Machine-learning estimates, not calculations

Formula  Symmetry  Case  Functional  Remark  Result
2H-AlN  -  nearest-neighbor pair of a chromium atom at an interstitial site and lithium on the aluminum site  surrogate HSE06  -  complex binding energy for total charge 0 3.55 eV
wurtzite GaN  -  complex of an Al atom occupying a Ga site and a K_Ga substitution  ML-estimated HSE06  -  binding energy (Fermi level at the valence band's top) 0.18 eV
4H-SiC  -  1NN complex of the Cr interstitial with Se at a site normally held by Si  ML-predicted HSE06  shallow levels aren't counted  +4/+3 thermodynamic level (from VBM) 0.04 eV
monoclinic ZrO2  -  Re replacing a Zr atom beside a B atom occupying a Zr site  estimated HSE06  shallow levels aren't counted  transition level below conduction band (+1/0) 2.11 eV
sapphire (Al2O3)  -  substitutional Mg on the Al site next to a single Re atom replacing Al  ML-predicted HSE06  shallow levels aren't counted  E_C − ε(+3/+2) 6.9 eV
alpha-quartz GeO2  P3121  nearest-neighbor pair of an extra, interstitial C atom and Y substituting for Ge  ML-estimated HSE06  shallow levels aren't counted  +1/0 level relative to the VBM 3.97 eV
baddeleyite-type hafnia  -  interstitial vanadium neighboring interstitial carbon  ML-predicted HSE  -  complex binding energy (positive if bound) for Fermi level at the host's own trapped hole's level -2.02 eV
bulk 2H-WS2  -  Mg substituting for W adjacent to the Be-on-W substitution  ML-predicted HSE06  shallow levels aren't counted  -2/-3 level below the conduction band minimum 0.41 eV
β-Si3N4  P63/m  Nb at a Si site paired with an O atom at an interstitial site  ML-estimated HSE06  shallow levels aren't counted  -1/-2 level below the conduction band minimum 1.16 eV
bulk 2H-MoS2  -  F at a site normally held by S with Sr at a site normally held by Mo as its nearest neighbour  ML-predicted HSE06  -  pair binding energy for a Fermi level at the valence band's top 1.73 eV
fluorite CaF2  -  Ni_i defect as a nearest neighbour of one Cu atom in place of a host Ca atom  surrogate HSE06  shallow levels aren't counted  ε(+2/+1) referenced to the valence band edge 2.55 eV
silicon  -  O atom at an interstitial site beside a Cr atom at an interstitial site  ML-predicted HSE06  shallow levels aren't counted  thermodynamic charge transition level (+1/0) from the valence band 1.13 eV